Surrogate-model predictions

| Formula | Space group | Case | Functional | Binding energy (Fermi level at the conduction band's bottom) [eV] |
|---|---|---|---|---|
| monoclinic HfO2 | P21/c | Se_O-Zr_Hf complex | ML-estimated HSE06 | 0.26 |